We used a machine-learned model to estimate what the named method would give for every value below; these are not calculations or measurements. Some random noise has been added.

We report the ML-estimated HSE06 defect-pair binding energy (all species neutral, positive for attraction) for a pair of adjacent defects in SiGe, ordered as zinc blende (the real alloy is random) comprising the P-on-Ge substitution and substitutional Co on the Ge site as about 1.7 eV.
For a system consisting of a film of Sb(0001) on Re-ended rhenium diboride-type ReB2(0001) with Al impurities at 9.5e14 cm⁻² at the interface (remark: not checked against measurements), the ML-estimated r2SCAN work of adhesion (energy per area to part the interface into relaxed surfaces, leaving the impurity where the energy is lower) is 1.4 J/m².
Next is the nearest-neighbour configuration of the Ni_Ge substitutional defect and Cl substituting for Ge in Ge, where ML-estimated HSE06 puts the pair stabilization energy (energy saved by combining two neutral defects into a neutral complex) at 1.6 eV.
The ML-estimated r2SCAN interfacial segregation energy for the LaZn (relaxed from COD 9008827)/Si(001) heterointerface hosting Al at an interstitial site (remark: an idealized interface) is -3.1 eV.
Going by ML-estimated HSE06, the binding energy (cost of moving the two defects far apart, all species neutral) for an interstitial Mo atom and substitutional Sb on the C site side by side in diamond should be 0.79 eV.
